Output of a DFT surrogate for real and hypothetical materials (not first-principles results):

[ML-DFT-HSE06] a-Ga23S29Te48 (remark: a learned potential made the glass): predicted electronic band gap ignoring tail states = 1.47 eV
[ML-DFT-HSE06] a-SrSiTaOxNy (Sr:Si:Ta = 46:35:19, O:N = 75:25) (remark: a learned potential made the glass): predicted E_g including tail states = 3.97 eV
[ML-r2SCAN+D3] amorphous Ga89Si11 alloy (remark: a learned potential made the glass): predicted electronic band gap ignoring tail states = 1.80 eV
[ML-DFT-HSE06] a-SiAlYOxNy (Si:Al:Y = 54.5:40.5:5, O:N = 75:25) (remark: a learned potential made the glass): predicted E_g including tail states = 4.60 eV